Formula & Symmetry & Case & Method & Remark & Result \\
\hline
Cu2 Ge1 Mg1 Te4 & I4̄2m & Al-for-Mg substitution (Al_Mg) & ML-r2SCAN+rVV10 with HSE06 band edges & further charges may be stable & E(0/−1) - E_VBM 1.0 eV \\
Cd(0001) on a spinel-type ZnGa₂O₄(001) substrate & - & - & ML-r2SCAN+rVV10 & this method failed a lab check & work of separation 0.8 J m-2 \\
CsUH2Br8 & P-1 & - & ML-r2SCAN+rVV10 & - & E_f -1.2 eV per atom \\
Ra2Sc2In2PtWO12 & P2/c & - & ML-r²SCAN & - & shear modulus 68 GPa \\
Cs1 F5 Ti1 & Imm2 & - & ML-r²SCAN & - & estimated bandgap energy 4.9 eV \\
trigonal Ba₃MgNb₂O₉(011̄1) covered by hexagonal PtSb(101̄0) & - & - & ML-r2SCAN+rVV10 with HSE06 band edges & this method failed a lab check & n-type Schottky barrier height 1.1 eV \\
MgSn(VO4)2 & C2/m & - & ML-HSE06 & - & estimated bandgap energy 4.5 eV \\
(112̄0)-oriented Ag1 B3 F12 surface & R3c & from the bulk band edges & ML-r²SCAN & - & ionization potential (IP) 9.9 eV \\
Ge & Im-3m & dilute Sn solute & ML-r²SCAN & - & solution energy relative to the elemental solute 0.8 eV \\
Pb(001) on a thortveitite-type Sc₂Si₂O₇(110) substrate & - & - & ML-r2SCAN+rVV10 with HSE06 band edges & - & n-type Schottky barrier height 1.8 eV \\
Cu1 Sc2 Ti1 & P4/mmm & - & ML-r²SCAN & - & resistivity ρ at 300 K 73 μΩ cm \\
amorphous SiO₂/HfO₂ with a mixed-oxide dipole layer (75% B, 25% Ge) & - & - & ML-r²SCAN & a learned potential made the glass; this method failed a lab check; the HfO2 is largely crystalline & Vth change -0.15 V \\
MgZnZrO4 & Cm & - & ML-GW (G₀W₀@r2SCAN) & - & estimated bandgap energy 5.5 eV \\
Al1 Ga3 Se8 Sr2 & C2 & P-for-Se substitution (P_Se), at the defect's most favorable μ limit & ML-r2SCAN+rVV10 with HSE06 band edges & further charges may be stable & E_form (E_F at midgap) 0.9 eV \\
Ba5 N1 O18 Re3 & P6₃cm & Re–N exchange defect, charge: 0 & ML-r²SCAN & - & site-exchange energy for two neighboring atoms 3.4 eV \\
Pbca PdSe2(001) on Pm-3m BaSnO3(100), fit 2 & - & - & ML-r2SCAN+rVV10 & this method failed a lab check & work of separation 0.6 J m-2 \\